formula & functional & remark & work of separation [J/m²] \\
\hline
ZrSi(210)–Re(0001) interface & ML-r2SCAN+rVV10 & this method failed a lab check & 3.95 \\
Cd(0001) on CoSi2(111) (fluorite structure) & ML-r2SCAN+rVV10 & this method failed a lab check & 1.61 \\
SnO$_2$(100)–Sr(001) interface & ML-r2SCAN+rVV10 & this method failed a lab check & 2.77 \\
MgGa$_2$O$_4$(001)–CuZn(110) interface & ML-r2SCAN+rVV10 & this method failed a lab check & 0.70 \\